Estimates from a network trained on simulations for real and hypothetical materials.

At the ML-r2SCAN level, orthorhombic Mg₃ZrN₃ in Cmcm, no. 63 shows an elastic constant (C44) of 77 GPa.
According to ML-r2SCAN, monoclinic Ag₂BeSiO₄ in Pc, no. 7 has an elastic constant (C44) of 40 GPa.
According to ML-r2SCAN, ZrRhPdCu in Pmmm has an elastic constant (C44) of 101 GPa.
At the ML-r2SCAN level, cubic Gd₂Pb₂O₇ in Fd3̄m, no. 227 shows an elastic constant (C44) of 74 GPa.
According to ML-r2SCAN, monoclinic AgTe₂S₄ in C2/m, no. 12 has an elastic constant (C44) of 11 GPa.
According to ML-r2SCAN+rVV10, orthorhombic BiAs₄Te₂S in Pmmm, no. 47 has an elastic constant (C44) of 13 GPa.
According to ML-r2SCAN, tetragonal Ba₃Ca₃Zr₃Rh₆N₈ in P4̄m2, no. 115 has an elastic constant (C44) of 32 GPa.
According to ML-r2SCAN, cubic BAl in P2₁3, no. 198 has an elastic constant (C44) of 72 GPa.
At the ML-r2SCAN level, triclinic Sr₃Ca₆Ta₄Cr₃O₂₈ in P1̄, no. 2 shows an elastic constant (C44) of 46 GPa.
At the ML-r2SCAN level, Er3Mn8Sb4 in Fm-3m shows an elastic constant (C44) of 47 GPa.
At the ML-r2SCAN level, orthorhombic Y₂Ir₃Sn₅ in Cmc2₁, no. 36 shows an elastic constant (C44) of 50 GPa.
At the ML-r2SCAN level, rhombohedral PdGaC₂ in R3̄m, no. 166 shows an elastic constant (C44) of 43 GPa.
At the ML-r2SCAN+rVV10 level, Al2Se2ICl in Cm shows an elastic constant (C44) of 10 GPa.
According to ML-r2SCAN+rVV10, orthorhombic Sr₃Ag₃InTe₆ in Cmc2₁, no. 36 has an elastic constant (C44) of 16 GPa.
According to ML-r2SCAN, hexagonal Ta₂W₃Ge in P6₃/mmc, no. 194 has an elastic constant (C44) of 113 GPa.
At the ML-r2SCAN level, ZnPdNi in P-62m shows an elastic constant (C44) of 73 GPa.
At the ML-r2SCAN level, rhombohedral Dy₂Cu₁₂Ga₅ in R3̄m, no. 166 shows an elastic constant (C44) of 46 GPa.
According to ML-r2SCAN, orthorhombic YScAl₇V₁₅Pt₁₂ in Cmmm, no. 65 has an elastic constant (C44) of 91 GPa.
According to ML-r2SCAN+rVV10, hexagonal RuI₃ in P6₃/mcm, no. 193 has an elastic constant (C44) of 9 GPa.
According to ML-r2SCAN, monoclinic Gd₁₂Y₂Si₂₅Ni₄ in Cm, no. 8 has an elastic constant (C44) of 69 GPa.
At the ML-r2SCAN+rVV10 level, C12H12F3NO3P in P1 shows an elastic constant (C44) of 7 GPa.
According to ML-r2SCAN, hexagonal LaThGe₃ in P6₃/mmc, no. 194 has an elastic constant (C44) of 50 GPa.
According to ML-r2SCAN+U, Sr7V14W4O35 in Fmm2 has an elastic constant (C44) of 71 GPa.
According to ML-r2SCAN, tetragonal BaSrZn₂H₄F₄ in P4/mmm, no. 123 has an elastic constant (C44) of 31 GPa.